Properties predicted by machine learning for possibly hypothetical materials (not first-principles results):

a (001)-oriented Hg₂CdZnS₄ surface (#31) (from the bulk band edges) was studied in ML-r2SCAN+rVV10, where its ionization potential (IP) equals 5.88 eV.

The (11-1) surface of Sr5Ge2 (C2/c) was studied in ML-r2SCAN, where its E_vac − EF equals 2.46 eV.